Properties predicted by machine learning for possibly hypothetical materials:

Cd6Au5Bi intermetallic (Cmmm) / ML-r²SCAN / ⟨ε2^inter⟩ (800–2500 nm): 63.9
Zn2Mo4Pt39Rh3 intermetallic (Fm-3m) / ML-r²SCAN / ⟨ε2^inter⟩ (800–2500 nm): 86.1
Pd3Ga intermetallic (Pm-3m) / ML-r²SCAN / ⟨ε2^inter⟩ (800–2500 nm): 26.6
magnesium lanthanum rhodium germanide Mg2LaRh4Ge (P4/mmm) / ML-r²SCAN / ⟨ε2^inter⟩ (800–2500 nm): 29.6
MgRh4Ti2Ga intermetallic (P4/mmm) / ML-r²SCAN / ⟨ε2^inter⟩ (800–2500 nm): 26.3
La4AlCu6SiNi10 (Cm) / ML-r²SCAN / ⟨ε2^inter⟩ (800–2500 nm): 45.4
BaSr8Mg5Ga2Cu4 (P-3) / ML-r²SCAN / ⟨ε2^inter⟩ (800–2500 nm): 37.9
TiMoRu2 intermetallic (Fm-3m) / ML-r²SCAN / ⟨ε2^inter⟩ (800–2500 nm): 42.2